Crystal  Symmetry  Case  Method  VBM depth below vacuum [eV]
(130)-oriented Cs₃AtO₄ surface  Imm2, no. 44  from the bulk band edges  ML-HSE06 hybrid DFT  3.94
(10-2)-oriented C₂H₅BrN₆PbS surface  P2₁/c, no. 14  from the bulk band edges  ML-HSE06 hybrid DFT  6.46
(0001)-oriented Na₃Ag₃As₂ surface  R-3m, no. 166  from the bulk band edges  ML-HSE06 hybrid DFT  3.39
(10-11)-oriented BaV₂CdP₂O₁₂ surface  R3, no. 146  from the bulk band edges  ML-r2SCAN meta-GGA  7.50